Surrogate-model predictions

Calculations on nitrogen-vacancy-assisted migration of nitrogen-site vanadium in TiN with surrogate DFT-r2SCAN yield a migration barrier of 3.53 eV.

Calculations on interstitially diffusing Bi in the +5 charge state in ZrO2 (monoclinic) with ML-estimated r2SCAN yield a migration enthalpy of 2.28 eV.

With ML-r2SCAN, we obtain for migration of interstitial phosphorus in La2O3 (space group P-3m1) (hexagonal, charge +1) a long-range migration barrier of 1.28 eV.

Calculations on Mn on Si moving with a neighbouring V_Si with charge 0 in Si (space group Fd-3m) (diamond-cubic) with ML-predicted r2SCAN yield a migration barrier of 1.38 eV.

With estimated HSE06, we obtain for W migration by the interstitial mechanism in SiC (space group F-43m) (3C, charge +2) a migration enthalpy of 2.39 eV.

Calculations on interstitial Sb atoms in the +1 charge state in YF3 (orthorhombic) with estimated HSE06 yield a migration barrier of 0.87 eV.

With surrogate HSE06, we obtain for Sb interstitial in the +1 charge state in WSe2 (bulk 2H) a migration barrier of 1.11 eV.

Calculations on the -5 state of Na on the Ga site paired with a Ga vacancy in Ga2O3 (β-phase) with ML-estimated r2SCAN yield a kinetic barrier to long-range diffusion of 1.96 eV.

Calculations on Mn migration by the vacancy mechanism in ZnSe (space group F-43m) (zinc-blende, on Zn's site, paired with a vacancy of Zn, charge 0) with ML-r2SCAN yield a migration barrier of 1.56 eV.

With estimated r2SCAN, we obtain for interstitial Sn diffusion in ZnO (space group P63mc) (wurtzite, charge 0) a migration energy of 0.94 eV.

Calculations on vanadium migration by the interstitial mechanism in CaF2 (space group Fm-3m) (fluorite-type, charge +2) with surrogate DFT-HSE06 yield a migration barrier of 2.23 eV.

Calculations on the +1 state of Si_i in zinc-blende GaAs with ML-predicted r2SCAN yield an energy barrier for diffusion (excluding formation) of 0.83 eV.

With ML-predicted HSE06, we obtain for the +2 state of the Te_N-V_N pair in wurtzite AlN a migration enthalpy of 4.94 eV.

With ML-HSE06, we obtain for vacancy-assisted Se on N sites (with V_N) carrying total charge +2 in wurtzite GaN a migration barrier of 4.41 eV.

Calculations on the -3 state of the B_Al–V_Al complex in AlAs (space group F-43m) (zinc-blende) with ML-r2SCAN yield an energy barrier for diffusion (excluding formation) of 2.12 eV.

Calculations on interstitial Ge with charge +4 in SiO2 (space group P3221) (α-quartz) with surrogate r2SCAN yield an activation energy for migration of 0.64 eV.